Output of a DFT surrogate for materials that may not exist (not simulated directly):

Calculations on Ca$_3$Ni$_8$Ga$_4$ (P6$_3$mc, hexagonal) with ML-r2SCAN+rVV10 yield a K$_0$ of 111 GPa.
With ML-HSE06+SOC, we obtain for the interface of Ge$_{0.78125}$Si$_{0.21875}$ with Ge$_{0.9375}$Si$_{0.0625}$ (substrate: GaAs(001)) (remark: this method failed a lab check) a ΔE$_v$ (Si$_{0.21875}$Ge$_{0.78125}$ relative to Si$_{0.0625}$Ge$_{0.9375}$) of -0.1 eV.
Calculations on CsKRb$_4$SbP (Cm, monoclinic) with ML-r2SCAN+rVV10 yield a formation energy per atom of -0.4 eV atom⁻¹.
Calculations on Ta$_5$Ag (Cmmm, orthorhombic) with ML-PBEsol yield an intrinsic resistivity at 300 K of 30 μΩ·cm.